{"formula": "MgLiNpCl6", "sg": "I4/mmm, tetragonal", "xc": "ML-r²SCAN+rVV10", "hole effective mass in the ab plane [m0]": 22.4}
{"formula": "Ge2OSe", "sg": "R3m, rhombohedral", "xc": "ML-r²SCAN+rVV10", "hole effective mass in the ab plane [m0]": 1.09}
{"formula": "Ca2SrSb2", "sg": "P-3m1, trigonal", "xc": "ML-r²SCAN+rVV10", "hole effective mass in the ab plane [m0]": 1.80}
{"formula": "Cs7KAg3Pb3F23", "sg": "P-3, trigonal", "xc": "ML-r²SCAN", "hole effective mass in the ab plane [m0]": 9.4}
{"formula": "RaAtCl", "sg": "P4/nmm, tetragonal", "xc": "ML-r²SCAN+rVV10", "hole effective mass in the ab plane [m0]": 1.09}
{"formula": "Na3Co(AlO2)6", "sg": "R-3, rhombohedral", "xc": "ML-r²SCAN+U", "hole effective mass in the ab plane [m0]": 9.6}
{"formula": "SnMo2O8", "sg": "P-3m1", "xc": "ML-r²SCAN", "hole effective mass in the ab plane [m0]": 4.8}
{"formula": "SrMg2H6", "sg": "P4/mmm", "xc": "ML-r²SCAN", "hole effective mass in the ab plane [m0]": 0.79}